# Learned estimates of DFT results for materials that may not exist

We ran ML-r2SCAN meta-GGA on HfO2 covered by largely disordered Re3W, interfacial oxygen 2 nm⁻² (remark: a learned potential made the glass; this method failed a lab check) and found that its Φ_m,eff is 4.32 eV.

When ZrO2 covered by AgMg, interfacial oxygen 2 nm⁻² is calculated with ML-r2SCAN meta-GGA (remark: a learned potential made the glass; this method failed a lab check), the Φ_m,eff is 3.65 eV.

We ran ML-r2SCAN meta-GGA on HfSiO4 covered by crystalline TaZrC2, interfacial oxygen 4.5 nm⁻² (remark: a learned potential made the glass; this method failed a lab check) and found that its Φ_m,eff is 3.93 eV.

When Al2O3 covered by La3Cr, interfacial oxygen 2 nm⁻² is calculated with ML-r2SCAN meta-GGA (remark: a learned potential made the glass; this method failed a lab check), the Φ_m,eff is 3.27 eV.

When HfO2 covered by MoSi3 is calculated with ML-r2SCAN meta-GGA (remark: a learned potential made the glass; this method failed a lab check), the Φ_m,eff is 3.87 eV.

We ran ML-r2SCAN meta-GGA on HfO2 covered by Au3Ca (remark: a learned potential made the glass; this method failed a lab check) and found that its Φ_m,eff is 3.68 eV.

We ran ML-r2SCAN meta-GGA on Al2O3 covered by largely disordered TaPt, interfacial oxygen 2 nm⁻² (remark: a learned potential made the glass; this method failed a lab check) and found that its Φ_m,eff is 4.39 eV.

We ran ML-r2SCAN meta-GGA on AlBe on amorphous HfO2 with 7 O/nm² between them (remark: a learned potential made the glass; this method failed a lab check) and found that its Φ_m,eff is 3.50 eV.

We ran ML-r2SCAN meta-GGA on Sr3Ta on amorphous Al2O3 (remark: a learned potential made the glass; this method failed a lab check) and found that its Φ_m,eff is 3.27 eV.

When HfO2 covered by crystalline NbRu is calculated with ML-r2SCAN meta-GGA (remark: a learned potential made the glass; this method failed a lab check), the Φ_m,eff is 4.07 eV.

We ran ML-r2SCAN meta-GGA on crystalline HfZrN2 on amorphous ZrO2 (remark: a learned potential made the glass; this method failed a lab check) and found that its Φ_m,eff is 3.63 eV.

We ran ML-r2SCAN meta-GGA on Nb3Pt on amorphous HfO2 with 4.5 O/nm² between them (remark: a learned potential made the glass; this method failed a lab check) and found that its Φ_m,eff is 4.10 eV.

We ran ML-r2SCAN meta-GGA on Al2O3 covered by Ni3Y, interfacial oxygen 7 nm⁻² (remark: a learned potential made the glass; this method failed a lab check) and found that its Φ_m,eff is 4.20 eV.

When HfO2 covered by Hf3Ta, interfacial oxygen 2 nm⁻² is calculated with ML-r2SCAN meta-GGA (remark: a learned potential made the glass; this method failed a lab check), the Φ_m,eff is 3.55 eV.

When N3Ba on amorphous ZrO2 is calculated with ML-r2SCAN meta-GGA (remark: a learned potential made the glass; this method failed a lab check), the Φ_m,eff is 3.64 eV.

We ran ML-r2SCAN meta-GGA on crystalline MoTiC2 on amorphous Al2O3 (remark: a learned potential made the glass; this method failed a lab check) and found that its Φ_m,eff is 4.17 eV.

When HfSiO4 covered by Pt3Tc is calculated with ML-r2SCAN meta-GGA (remark: a learned potential made the glass; this method failed a lab check), the Φ_m,eff is 5.19 eV.

We ran ML-r2SCAN meta-GGA on HfO2 covered by largely disordered Ta3Rh, interfacial oxygen 7 nm⁻² (remark: a learned potential made the glass; this method failed a lab check) and found that its Φ_m,eff is 4.07 eV.

We ran ML-r2SCAN meta-GGA on HfSiO4 covered by In3Hf, interfacial oxygen 7 nm⁻² (remark: a learned potential made the glass; this method failed a lab check) and found that its Φ_m,eff is 4.60 eV.

We ran ML-r2SCAN meta-GGA on Al3Pt on amorphous Al2O3 with 2 O/nm² between them (remark: a learned potential made the glass; this method failed a lab check) and found that its Φ_m,eff is 3.68 eV.

When ZrO2 covered by crystalline Zr3TaC4, interfacial oxygen 7 nm⁻² is calculated with ML-r2SCAN meta-GGA (remark: a learned potential made the glass; this method failed a lab check), the Φ_m,eff is 3.67 eV.

We ran ML-r2SCAN meta-GGA on HfO2 covered by Mg3Ba, interfacial oxygen 2 nm⁻² (remark: a learned potential made the glass; this method failed a lab check) and found that its Φ_m,eff is 3.29 eV.

We ran ML-r2SCAN meta-GGA on ZrO2 covered by Lu3Cr (remark: a learned potential made the glass; this method failed a lab check) and found that its Φ_m,eff is 3.58 eV.

We ran ML-r2SCAN meta-GGA on Al2O3 covered by crystalline Hf3Ta, interfacial oxygen 7 nm⁻² (remark: a learned potential made the glass; this method failed a lab check) and found that its Φ_m,eff is 3.47 eV.